Values estimated by a neural network for real and hypothetical materials (not calculations)

We ran ML-HSE06 + SOC on Si/Zn0.4375Cd0.5625S on Ge(110) (remark: this method failed a lab check) and found that its ΔEc (Zn0.4375Cd0.5625S relative to Si) is -0.10 eV. We ran ML-HSE06 + SOC on an InAsP (75% P)/AlAsSb (62.5% Sb) heterostructure on a (110) GaAs substrate (remark: this method failed a lab check) and found that its ΔEc (AlAs0.375Sb0.625 relative to InAs0.25P0.75) is 0.18 eV.